Compound & Symmetry & System & Functional & Result \\
\hline
BGeLiS$_{4}$ (110) & I$\bar{4}$, #82 & - & an ML model of the study of adsorption in HSE06 (starting from r2SCAN+rVV10's structures) & oxygen adsorption energy calculated with the HSE06 hybrid functional 1.5 eV \\
GaSn2Bi & I-42d & (101) surface & ML-RPBE & ΔE_H (RPBE) 0.2 eV \\
V3Ge2 & P4/mbm & (211) surface & ML-RPBE & ΔE_N (RPBE) -1.6 eV \\
Ga9Al7O24 & P1 & (102) surface & an ML model of the study of adsorption in HSE06 (starting from r2SCAN's structures) & HSE06 adsorption energy of N$_{2}$ 2.0 eV \\
B$_{4}$NiSc (110) & I4/mmm, #139 & - & an ML model of the study of adsorption in HSE06 (starting from r2SCAN's structures) & HSE06 adsorption energy of H$_{2}$O -0.9 eV \\
TlAs & F-43m & (110) surface & ML-RPBE & ΔE_C (RPBE) 4.3 eV \\
MnN$_{2}$Ti$_{4}$ (130) & Cmcm, #63 & - & ML-RPBE & ΔE_HCOO* (RPBE) -3.1 eV \\
BrCsMgTe (101) & P$\bar{4}$2m, #111 & - & ML-RPBE & ΔE_H (RPBE) 1.4 eV \\
Cu$_{3}$LiS$_{7}$Si$_{2}$Zn (100) & P1, #1 & - & an ML model of the study of adsorption in HSE06 (starting from r2SCAN's structures) & hydrogen adsorption energy calculated with the HSE06 hybrid functional 1.3 eV \\
Hf$_{2}$NiO$_{6}$ (20$\bar{1}$) & P$\bar{1}$, #2 & - & an ML model of the study of adsorption in HSE06 (starting from r2SCAN's structures) & HSE06 adsorption energy of CO -0.9 eV \\
Al$_{3}$Au$_{5}$La$_{2}$ (001) & C2/c, #15 & - & ML-r²SCAN & E$_{ads}$ of NH$_{3}$ (r2SCAN) -1.0 eV \\
SbSTe3 & P-31m & (0001) surface & an ML model of the study of adsorption in HSE06 (starting from r2SCAN's structures) & HSE06 adsorption energy of COOH 0.5 eV \\
AlV2SiCN & P31m & (2-1-11) surface & ML-RPBE & ΔE_N (RPBE) -0.9 eV \\
COs$_{2}$ScSi (110) & Cmcm, #63 & - & ML-RPBE & ΔE_H (RPBE) -0.7 eV \\
Hf$_{4}$P$_{5}$ (201) & C2/m, #12 & - & ML-r²SCAN & E$_{ad}$ of H using r²SCAN 0.1 eV \\
Ge$_{23}$Ni$_{8}$Pd$_{16}$Si (100) & P1, #1 & - & ML-RPBE & ΔE_H (RPBE) 0.0 eV \\